Formula, Method, Remark, Mass density (ρ) [g cm⁻³]
melt-quenched amorphous Hf0.55Al0.33Ti0.12O1.835, ML-r2SCAN+rVV10, a learned potential made the glass, 7.18
melt-quenched amorphous Bi0.56Si0.37Ti0.07O1.72, ML-r2SCAN+rVV10, a learned potential made the glass, 6.41
melt-quenched amorphous Ge0.65Sn0.21Zn0.14O1.86, ML-r2SCAN+rVV10, a learned potential made the glass, 4.74
melt-quenched amorphous N47W30Zr23, ML-r²SCAN, a learned potential made the glass, 10.53
melt-quenched amorphous Sb45Se16Si14Te25, ML-r2SCAN+rVV10, a learned potential made the glass, 5.23
amorphous In51Y34Ge15 oxide, ML-r2SCAN+rVV10, a learned potential made the glass, 5.96
melt-quenched amorphous Zr0.72Y0.2Al0.08OxNy (N/(N+O) = 0.22), ML-r2SCAN+rVV10, a learned potential made the glass, 5.31
amorphous Sb16Ge12Se72, ML-r2SCAN+rVV10, a learned potential made the glass, 4.62